Estimated by a model fitted to DFT

crystal & symmetry & case & theory & result \\
\hline
4H-SiC & P63mc & 1NN complex of Sn substituting for Si with a single O interstitial & ML-HSE06 & pair binding energy for a Fermi level at the conduction band's bottom 0.11 eV \\
monoclinic ZrO2 & - & substitutional Ba on the Zr site next to a single C atom replacing O & surrogate HSE06 & association energy for Ba_Zr(0) + C_O(+6) → Ba_Zr–C_O(+6) 1.64 eV \\